Machine-learning estimates, not calculations

According to ML-estimated r2SCAN+rVV10, rhombohedral RbLaSe₂ (101̄4) on orthorhombic PtO₂ (010) has an ideal work of separation (W_sep) of 1.3 J m⁻².
According to ML-estimated r2SCAN+rVV10, an Al (001) coating on Ta-terminated CuAl2-structured Ta₂B (001) (remark: this method has passed no lab check, and failed one on pairs that react) has a separation work of 3.73 J m⁻².
According to ML-estimated r2SCAN+rVV10, P42/mnm MoO2(100) on I4/mmm Mn2Au(110) has an ideal work of separation (W_sep) of 2 J m⁻².
At the ML-estimated r2SCAN+rVV10 level, P6/mmm CoSn(0001) on Pa-3 PdSb2(111) shows an ideal work of separation (W_sep) of 2.83 J m⁻².
According to ML-estimated r2SCAN+rVV10, bcc V (100) on hexagonal YCu₅ (101̄0) has an ideal work of separation (W_sep) of 3.27 J m⁻².
According to ML-estimated r2SCAN+rVV10, cubic VH₂ (110) on cubic InAs (110) (remark: this method failed a lab check: work of separation) has an ideal work of separation (W_sep) of 1.27 J m⁻².
According to ML-estimated r2SCAN+rVV10, hexagonal Nb₃Se₄ (101̄0) on δ-Ni₂Si (100) has an ideal work of separation (W_sep) of 1.95 J m⁻².
At the ML-estimated r2SCAN+rVV10 level, a Pd (001) coating on ruthenium diboride-structured RuB₂ (110) (remark: this method has passed no lab check, and failed one on pairs that react) shows a separation work of 4.33 J m⁻².
According to ML-estimated r2SCAN+rVV10, tetragonal NbAs (103) on cubic ZrO₂ (110) (remark: this method failed a lab check: work of separation) has an ideal work of separation (W_sep) of 1.23 J m⁻².
According to ML-estimated r2SCAN+rVV10, β′-NbRu (111) on β-ZrMo₂O₈ (201̄) (remark: this method failed a lab check: work of separation) has an ideal work of separation (W_sep) of 2.77 J m⁻².
At the ML-estimated r2SCAN+rVV10 level, hexagonal Hf₅Ge₃ (0001) on MAX-phase Ti₂AlN (0001) shows an ideal work of separation (W_sep) of 4.13 J m⁻².
At the ML-estimated r2SCAN+rVV10 level, antiperovskite Ti₃AlC (110) on Ruddlesden-Popper Ba₂ZrS₄ (001) (remark: this method failed a lab check: work of separation) shows an ideal work of separation (W_sep) of 1.75 J m⁻².